Estimated by a model fitted to DFT

a film of bcc Mo(110) on hexagonal TiSe(10-10) was studied in ML-predicted r2SCAN+rVV10, where its work of separation equals 2.68 J m⁻².